Machine-learning estimates, not calculations

| Formula | Functional | Remark | Ideal work of separation [J m⁻²] |
|---|---|---|---|
| Ta(110) deposited on PtSi(210) (MnP structure) | surrogate r2SCAN+rVV10 | this method has passed no lab check, and failed one on pairs that react | 3.78 |
| hexagonal Zr₅Al₃C(0001) on trigonal BaMg₂Sb₂(0001) | surrogate r2SCAN+rVV10 | this method failed a lab check: work of separation | 2.55 |
| Fm-3m Cs2SnCl6(100) on P21/c TaON(100) | surrogate r2SCAN+rVV10 | - | 0.31 |
| tetragonal AcOBr(001) on rhombohedral Ca₂PI(101̄4) | surrogate r2SCAN+rVV10 | - | 0.54 |